the Ni3Se2(10-11)/BaGeF6(10-10) interface was studied in ML-r2SCAN+rVV10 with HSE06 band edges (remark: this method failed a lab check), where its electron barrier equals 2.27 eV.

Within ML-HSE06 hybrid DFT, a Mg_In center in Al4In2Ca6O15 [C2] (remark: further charges may be stable) is found to have a transition level above valence band (0/-1) of 0.74 eV.

Within ML-r2SCAN+rVV10 with HSE06 band edges, a Te_i center in Y2O5Te [Aem2] (at the chemical potential limit most favorable to the defect) (remark: further charges may be stable) is found to have a formation energy with Fermi level in mid gap of 3.41 eV.

Within ML-r2SCAN+rVV10, the NbC(100)/monolayer WS2 junction is found to have a unrelaxed work of separation of 0.61 J/m².

Within ML-r2SCAN meta-GGA, a (101) slab of Ni2HoGe [Pnma] is found to have a work function of 3.03 eV.

NiMg3C4O12 [C2] was studied in ML-r2SCAN meta-GGA (remark: without LO-TO splitting), where its highest zone-center phonon frequency equals 1538 cm-1.

Within ML-r2SCAN+rVV10, amorphous scandium lanthanum oxide (Sc0.74La0.26O1.5) (remark: a learned potential made the glass) is found to have a formation energy of -3.77 eV/atom.

a Co3Fe gate on a-ZrO2, with 4.5 O/nm² at the interface was studied in ML-r2SCAN meta-GGA (remark: a learned potential made the glass; this method failed a lab check), where its effective work function equals 4.77 eV.

SrTbO4Al [Pnma] was studied in ML-r2SCAN meta-GGA, where its bulk modulus equals 130 GPa.

Within ML-r2SCAN meta-GGA, ZrSc2B6 [P6/mmm] is found to have a plasma frequency of 5.06 eV.

Within ML-r2SCAN with HSE06's shift, amorphous Cu58Nb23Zr19 oxide (remark: a learned potential made the glass; this method failed a lab check) is found to have an estimated Tauc gap of 3.82 eV.

AuKCO3 [Ibca] was studied in ML-r2SCAN meta-GGA (remark: without LO-TO splitting), where its highest zone-center phonon frequency equals 1514 cm-1.

Fe on α-Ga2O3(0001) was studied in ML-r2SCAN with HSE06 band edges (remark: this method failed a lab check), where its electron barrier equals 0.90 eV.

The (100) surface of K2LiGdSb2 [Pa-3] was studied in ML-r2SCAN+rVV10, where its surface energy equals 0.45 J/m2.

Within ML-r2SCAN meta-GGA, a (10-11) slab of Mg2ZrAs2O8 [R-3m] is found to have an ionization energy of 6.15 eV.

Within ML-HSE06 hybrid DFT, NaSiBS4 [R3m] (remark: without LO-TO splitting) is found to have a highest zone-center phonon frequency of 775 cm-1.